Estimated by a model fitted to DFT

Crystal	Functional	Remark	Ideal work of separation (W_sep) [J m⁻²]
cubic GaSb (100) covered by tetragonal TiAl (110)	ML-predicted r2SCAN+rVV10	this method failed a lab check: work of separation	1.85